Properties predicted by machine learning for real and hypothetical materials (not first-principles results)

[ML-DFT-r2SCAN] triclinic C10H7O5W (P-1): electron effective mass m* = 5.4 m0
[ML-DFT-r2SCAN] alpha-O8S2Zr: electron effective mass m* = 1.85 m0
[ML-DFT-r2SCAN] orthorhombic HNaTe (Pbca): electron effective mass m* = 0.54 m0
[ML-r²SCAN+rVV10] Li2AgAs (Cmcm): electron effective mass m* = 0.266 m0
[ML-r²SCAN+rVV10] trigonal Cs2GdScSe4 (P-3m1): electron effective mass m* = 0.65 m0
[ML-r²SCAN+U] monoclinic Ni4O24Sn3V2Zr3 (Cm): electron effective mass m* = 4.2 m0
[ML-DFT-r2SCAN] RbK2PuO5 (Immm): electron effective mass m* = 5.8 m0
[ML-r²SCAN+rVV10] monoclinic CH4Mo2O7P2 (C2/c): electron effective mass m* = 6.1 m0
[ML-r²SCAN+rVV10] triclinic Ac2AsHg2Te4 (P-1): electron effective mass m* = 0.60 m0
[ML-r²SCAN+U] monoclinic CrO8Sr4Zn (C2): electron effective mass m* = 8.9 m0
[ML-DFT-r2SCAN] rhombohedral CdNiO10Si4 (R3): electron effective mass m* = 0.62 m0
[ML-r²SCAN+U] monoclinic Ca3MgO9W2 (C2): electron effective mass m* = 3.0 m0
[ML-DFT-r2SCAN] rhombohedral Hf3O8Pu (R-3m): electron effective mass m* = 9.7 m0
[ML-DFT-r2SCAN] Ba2AsF (R-3m): electron effective mass m* = 0.48 m0
[ML-DFT-r2SCAN] PtP2S6 (C2/m): electron effective mass m* = 0.86 m0
[ML-r²SCAN+rVV10] orthorhombic Al2Ga12Mg3Se15 (Pmma): electron effective mass m* = 0.28 m0
[ML-r²SCAN+rVV10] monoclinic C20H19Br (Pc): electron effective mass m* = 4.8 m0
[ML-r²SCAN+U] rhombohedral FeHfMgO6V (R3): electron effective mass m* = 10.9 m0
[ML-DFT-r2SCAN] Na4Se2SF20 (R3): electron effective mass m* = 9.6 m0
[ML-DFT-r2SCAN] trigonal Bi6BrClO8 (P3c1): electron effective mass m* = 0.43 m0
[ML-r²SCAN+rVV10] monoclinic C9H14Br6Nb2O4 (P21): electron effective mass m* = 24.4 m0
[ML-DFT-r2SCAN] rhombohedral C2O38Ra4Zr15 (R-3): electron effective mass m* = 4.4 m0
[ML-DFT-r2SCAN] monoclinic As2Mg4O9 (C2/c): electron effective mass m* = 0.43 m0
[ML-r²SCAN+U] rhombohedral CuNiO8Se2 (R-3): electron effective mass m* = 5.8 m0
[ML-DFT-r2SCAN] rhombohedral F18Ir3MgZn2 (R-3): electron effective mass m* = 23.3 m0
[ML-r²SCAN+rVV10] C9H19O4PSi (P21): electron effective mass m* = 3.9 m0
[ML-DFT-r2SCAN] triclinic Ge4S28SnY12 (P1): electron effective mass m* = 2.46 m0
[ML-r²SCAN, without spin-orbit coupling, over all directions] triclinic Ag10B5S8Sc5Se12 (P-1): electron effective mass m* = 1.86 m0
[ML-DFT-r2SCAN] orthorhombic HNpO2 (Imm2): electron effective mass m* = 8.1 m0
[ML-r²SCAN+rVV10] cubic GdS7Si2Tl2 (Pm-3m): electron effective mass m* = 2.76 m0
[ML-DFT-r2SCAN] A-site-ordered spinel Cr4CuGaS8: electron effective mass m* = 0.43 m0
[ML-DFT-r2SCAN] monoclinic Al8CuNd7O48Tl16 (P2/m): electron effective mass m* = 0.57 m0